Rough figures, taken from calculations and perturbed at random.

For the valence band offset (Bi₂Se₃ relative to MoSeTe) of a vertical MoSeTe/Bi₂Se₃ heterostructure of monolayers (remark: unreliable, as it has next to no gap; this method failed a lab check: barrier for holes), approximate r2SCAN+rVV10 with HSE06 band edges yields -0.74 eV.
[approximate r²SCAN] The E(d = 3.66 Å) − E(nearest pair) for q = -2 (lowest found) for the N–N complex (N_O–N_O) in monoclinic zirconium dioxide (P2₁/c, no. 14) is 0.1 eV.
Q: What is the approximate r²SCAN migration energy (E_m) parallel to [0 0 1] for diffusion of O-site S via O vacancies in GeO₂ (germania) (P3₁21, no. 152, α-quartz, q = 0) (remark: The program warned of excitonic_instability at the lowest form or on the highest hop, so an electronic state may not be the lowest; At the highest saddle the closed shell isn't the lowest electronic state)? A: about 3.66 eV.
With exchange and correlation described by approximate r2SCAN+rVV10 with HSE06 band edges, the conduction band offset (RbSmO₂ relative to InGaSb₂) for RbSmO₂(101̄4)/InGaSb₂(100) [zincblende (110)] (remark: 4f levels left out) is 2.03 eV.
When the P–Sn complex (P_C–Sn_C) in diamond (carbon) (remark: P_C–Sn_C(-1) may not be converged) is treated with approximate HSE, the metastable (0/1-) level's depth below the conduction band minimum is about 1.31 eV.
As for the F–Mg complex (F_O–Mg_Hf) in monoclinic hafnia (P2₁/c, no. 14), the E(d = 4.77 Å) − E(nearest pair) for q = -1 (lowest found) with approximate r²SCAN comes out at about 0.63 eV.
The table lists the approximate r2SCAN with HSE06 band edges p-type barrier height for the Ge(100)–HfC interface (remark: this method failed its lab check) as about 0.10 eV.
With approximate r²SCAN, the E_mig within the (0 0 1) plane for Cu migration by the vacancy mechanism in ZnO (P63mc, wurtzite, on Zn's site, paired with a vacancy of Zn, charge -2, unpaired electrons: 1) is 1.27 eV.
The approximate HSE result for the pairing energy (energy cost of separating the pair) for Fermi level at the conduction band minimum of F on O's site next to a vacancy of O in rutile SnO2 (P42/mnm) is 0.32 eV.
The approximate r2SCAN with hybrid band edges result for the VBO (barrier for holes) of amorphous Si0.7Ta0.3O1.31N0.56 on GaN (remark: a learned potential made the glass) is 0.5 eV.
For the n-SBH change for the P-on-Si defect in atomic layer 2 (site 4, next to 4 Si atoms) of the Si/amorphous Pt₀.₅₀Si₀.₅₀ junction, sample 2, the approximate r2SCAN (VASP, unrelaxed) value is -0.40 eV.
The approximate r²SCAN functional places the diffusion activation energy for Zn migration by the vacancy mechanism in Nb (Im-3m, bcc, on Nb's site, paired with a vacancy of Nb) at about 3.59 eV.
According to approximate r2SCAN with HSE06 band edges, the n-type barrier height for the AlGaN₂(0001̄)–ReO₃ interface (remark: this method failed its lab check) equals about 3.27 eV.
The approximate r²SCAN prediction for the vacancy formation energy (VFE) of diffusion of Ru-site W via Ru vacancies in Ru (ruthenium metal) (P6₃/mmc, no. 194, hcp) is 3.0 eV.
In the case of C on Si's site next to Zn on Si's site in diamond cubic Si (Fd-3m), the pairing energy (energy cost of separating the pair) for C_Si[0] + Zn_Si[2-] → (C_Si–Zn_Si)[2-] from approximate r²SCAN is about 0.76 eV.
The approximate r²SCAN result for the pairing energy (energy cost of separating the pair) for Ca_Ga[1-] + V_O[0] → (Ca_Ga–V_O)[1-] of Ca on Ga's site next to a vacancy of O in β-Ga2O3 (C2/m) is about 0.65 eV.
